Estimates, from a fitted model

# ML-estimated fundamental gap [eV]; ML-estimated formation energy [eV/at.]; ML-estimated bulk modulus [GPa]
BiCaVO4.95S0.05, 2.84, -2.39, 55
Pb0.8Mn0.2S (Fm-3m, no. 225), 1.05, -0.60, 49.1
Cs3Sb1.9Bi0.1Cl9, 2.89, -1.59, 13.5
Cd0.95Bi0.05O, 2.59, -1.31, 142
CoNb0.6O6P1.4, 2.80, -2.35, 80
CuCoS2, 0.62, -0.46, 98
SrAlCuS3 (Cmcm, no. 63), 3.05, -1.52, 58
LiCaPSe4 (Ama2, no. 40), 2.58, -1.05, 31.9
Ca0.1Mg0.9S (Fm-3m), 4.93, -1.80, 73
Pr3TeO6Cl3 (P63/m), 3.67, -2.86, 90
SiGeO3, 4.35, -2.38, 29.0
B4CuF5, 3.85, -1.84, 17.2
La2SnSe5, 0.77, -1.60, 66
B0.1Sb1.9Se3, 1.13, -0.25, 29.7
BaHgSbCl, 0.80, -1.30, 35.8
Rb2CrH8Cl5O4, 3.26, -1.38, 16.4
Cd0.94Zn0.06F2 (Fm-3m), 6.81, -2.44, 100
Ba4La2MgMo3O14, 0.91, -2.93, 123
Sr4Ge15N8, 1.25, -0.35, 74
HgP2BrN2Cl5, 3.26, -0.61, 12.6
K5Ti2NbWS12, 1.43, -1.31, 24.6
AgBiTe1.8O0.2 (P-3m1), 0.23, -0.23, 47.2
Sr3CuNb2O9, 2.49, -2.92, 142
LaCs3PCl9, 4.39, -2.02, 15.5
PdHgSnS4, 1.57, -0.42, 48.3
Ba3ZnP2O9, 6.04, -3.05, 86
Sr7.7668Ba0.2402Ge2.043Bi7.949Se24, 0.72, -1.06, 40.2
Co0.07N2.93O4, 2.81, -0.06, 9.9
Ba2MnSi2S6O, 3.58, -1.77, 47.0
GaBiS3, 1.83, -0.60, 35.9
AgSn0.5Sb0.5O2, 2.04, -1.11, 74
K2SrSnS4, 3.19, -1.43, 24.1